Estimates for ideal, clean interfaces

1. I4/mcm Zr2Si(001) on P-4m2 InGaSb2(100) [zincblende (110)]: surrogate r2SCAN+rVV10 (remark: this method failed a lab check: work of separation) work of separation 2.3 J/m²
2. Pm-3m LuPd(100) grown on P63/mmc V2AlC(0001): surrogate r2SCAN+rVV10 work of separation 3.7 J/m²